Surrogate-model predictions

According to ML-predicted r2SCAN+rVV10, orthorhombic Y4C5(110) on top of cubic RuAl(110) has an ideal work of separation (W_sep) of 2.96 J/m^2.

At the ML-predicted r2SCAN+rVV10 level, cubic Ta(100) on top of hexagonal BaAgP(10-10) (remark: this method failed a lab check: work of separation) shows an ideal work of separation (W_sep) of 1.68 J/m^2.

At the ML-predicted r2SCAN+rVV10 level, cubic NbIr3(100) on top of cubic V3Sb(100) shows an ideal work of separation (W_sep) of 5.01 J/m^2.

At the ML-predicted r2SCAN+rVV10 level, cubic Rh(110) on top of rhombohedral LaCuO3(11-20) shows an ideal work of separation (W_sep) of 3.06 J/m^2.

According to ML-predicted r2SCAN+rVV10, Pm-3m PrHg(110) on P63/mcm Ti5Si3(10-11) has an ideal work of separation (W_sep) of 2.34 J/m^2.

According to ML-predicted r2SCAN+rVV10, the BN(0001) (layered boron nitride type)–TiN(001) interface (remark: this method failed its lab check) has a separation work of 0.36 J/m^2.

At the ML-predicted r2SCAN+rVV10 level, P63/mmc Tb(10-11) on Cmcm Hf3AlN(021) shows an ideal work of separation (W_sep) of 3.13 J/m^2.

At the ML-predicted r2SCAN+rVV10 level, cubic Nb(110) on top of cubic CuCl(110) (remark: this method failed a lab check: work of separation) shows an ideal work of separation (W_sep) of 2.36 J/m^2.

At the ML-predicted r2SCAN+rVV10 level, the scheelite-structured PbWO4(101)–Al(001) interface (remark: this method failed a lab check: a work of adhesion's change between two substrates) shows a separation work of 0.7 J/m^2.

According to ML-predicted r2SCAN+rVV10, Fm-3m BaS(100) on I-4 BAsO4(100) has an ideal work of separation (W_sep) of 0.43 J/m^2.

According to ML-predicted r2SCAN+rVV10, rhombohedral InF3(10-14) on top of 4H SiC(11-20) has an ideal work of separation (W_sep) of 3.08 J/m^2.

At the ML-predicted r2SCAN+rVV10 level, rhombohedral SmSI(0001) on top of cubic ZnS(110) shows an ideal work of separation (W_sep) of 0.19 J/m^2.

According to ML-predicted r2SCAN+rVV10, hexagonal Mg(10-10) on top of cubic ZrB12(111) has an ideal work of separation (W_sep) of 3.97 J/m^2.

At the ML-predicted r2SCAN+rVV10 level, Fm-3m Al(100) on Im-3m Ir3Ge7(110) shows an ideal work of separation (W_sep) of 2.36 J/m^2.

According to ML-predicted r2SCAN+rVV10, cubic VIr3(110) on top of monoclinic YTaO4(010) (remark: this method failed a lab check: work of separation) has an ideal work of separation (W_sep) of 1.37 J/m^2.

At the ML-predicted r2SCAN+rVV10 level, trigonal SiTe2(0001) on top of rhombohedral AgScO2(01-12) (remark: this method failed a lab check: work of separation) shows an ideal work of separation (W_sep) of 0.41 J/m^2.

At the ML-predicted r2SCAN+rVV10 level, orthorhombic CsO(011) on top of rhombohedral RbHoSe2(10-11) shows an ideal work of separation (W_sep) of 0.42 J/m^2.

At the ML-predicted r2SCAN+rVV10 level, hexagonal K3Sb(10-10) on top of 6H SiC(0001)B shows an ideal work of separation (W_sep) of 1.96 J/m^2.

According to ML-predicted r2SCAN+rVV10, rhombohedral AlF3(10-11) on top of hexagonal Na3P(10-10) has an ideal work of separation (W_sep) of 1.15 J/m^2.

According to ML-predicted r2SCAN+rVV10, Fm-3m Cs2TeBr6(100) on Cmc21 Bi2SiO5(100) has an ideal work of separation (W_sep) of 0.33 J/m^2.

At the ML-predicted r2SCAN+rVV10 level, hexagonal YSi2(10-10) on top of hexagonal ZnS(10-10) (remark: this method failed a lab check: work of separation) shows an ideal work of separation (W_sep) of 0.72 J/m^2.

According to ML-predicted r2SCAN+rVV10, rhombohedral NaNO3(10-11) on top of orthorhombic BiNbO4(010) has an ideal work of separation (W_sep) of 0.43 J/m^2.

According to ML-predicted r2SCAN+rVV10, orthorhombic LaRh(010) on top of cubic Co2FeAl(110) has an ideal work of separation (W_sep) of 2.58 J/m^2.

At the ML-predicted r2SCAN+rVV10 level, tetragonal Hf3Ge(100) on top of TaN(10-10) (P-6m2) shows an ideal work of separation (W_sep) of 3.48 J/m^2.

At the ML-predicted r2SCAN+rVV10 level, cubic Na(110) on top of rhombohedral Ni3C(01-12) shows an ideal work of separation (W_sep) of 1.71 J/m^2.

According to ML-predicted r2SCAN+rVV10, cubic TiTc(110) on top of cubic ScPt(110) has an ideal work of separation (W_sep) of 3.38 J/m^2.

According to ML-predicted r2SCAN+rVV10, tetragonal NbP(001) on top of cubic LiZnP(110) (remark: this method failed a lab check: work of separation) has an ideal work of separation (W_sep) of 2.38 J/m^2.

According to ML-predicted r2SCAN+rVV10, hexagonal Pd2Si(10-10) on top of hexagonal NbSi2(10-10) has an ideal work of separation (W_sep) of 3.35 J/m^2.

At the ML-predicted r2SCAN+rVV10 level, Cmcm TiSi2(001) on Pm-3m Ni3Ge(100) shows an ideal work of separation (W_sep) of 5.01 J/m^2.

At the ML-predicted r2SCAN+rVV10 level, Pm-3m NiAl(110) on P63/mmc Nd(0001) shows an ideal work of separation (W_sep) of 2.69 J/m^2.

At the ML-predicted r2SCAN+rVV10 level, P4/mmm CuAu(110) on P63mc CdBr2(0001) (remark: this method failed a lab check: work of separation) shows an ideal work of separation (W_sep) of 0.37 J/m^2.

At the ML-predicted r2SCAN+rVV10 level, P6/mmm FeSn(0001) on Cmc21 Al4CO4(110) (remark: this method failed a lab check: work of separation) shows an ideal work of separation (W_sep) of 0.89 J/m^2.